Machine-learning estimates, not calculations

Crystal	Functional	Remark	Work of separation [J/m^2]
dimolybdenum boride (101) [I4/mcm]/aluminum (111) [Fm-3m] junction	ML-predicted r2SCAN+rVV10	-	3.82
Bi2GeO5 (100) [Cmc21]/barium carbonate (101) [Pnma] junction	ML-predicted r2SCAN+rVV10	-	0.84
titanium monosilicide (210) [Pnma]/zirconium dihydride (112) [I4/mmm] junction	ML-predicted r2SCAN+rVV10	-	2.4
R-3m Sr2NI(10-14) on Pm-3m KHgF3(110)	ML-predicted r2SCAN+rVV10	-	1.4
Pbam Ca2SnO4(101) on Pn-3m SiC2N4(110)	ML-predicted r2SCAN+rVV10	-	0.52
nickel monoaluminide (110) [Pm-3m]/KInTe2 (110) [I4/mcm] junction	ML-predicted r2SCAN+rVV10	this method failed a lab check: work of separation	0.94
titanium aluminide (110) [P4/mmm]/barium magnesium tungstate (100) [Fm-3m] junction	ML-predicted r2SCAN+rVV10	this method failed a lab check: work of separation	2.63
rhodium (111) [Fm-3m]/Pt3Ge2 (100) [Pnma] junction	ML-predicted r2SCAN+rVV10	-	3.55
Ta2Te3 (20-1) [C2/m]/GeAsSe (001) [Pnna] junction	ML-predicted r2SCAN+rVV10	this method failed a lab check: work of separation	0.25
silver (001) deposited on CuAl2-structured ditantalum silicide (112)	ML-predicted r2SCAN+rVV10	this method has passed no lab check, and failed one on pairs that react	2.64
TbHg (111) [Pm-3m]/Rb2PtC2 (11-20) [P-3m1] junction	ML-predicted r2SCAN+rVV10	this method failed a lab check: work of separation	1.4
lead iodide (0001) [P63mc] [4H polytype]/potassium bismuthide (0001) [P63/mmc] junction	ML-predicted r2SCAN+rVV10	-	0.25
gallium phosphide (110) [F-43m]/lanthanum tantalate (001) [P21/c] junction	ML-predicted r2SCAN+rVV10	-	0.85
Nb5B6 (010) [Cmmm]/molybdenum dioxide (100) [P42/mnm] junction	ML-predicted r2SCAN+rVV10	-	3.3
tungsten mononitride (10-10) [P-6m2]/thallium (10-10) [P63/mmc] junction	ML-predicted r2SCAN+rVV10	-	0.91
copper germanide (001) [Pmmn]/rubidium iodide (100) [Fm-3m] junction	ML-predicted r2SCAN+rVV10	this method failed a lab check: work of separation	0.39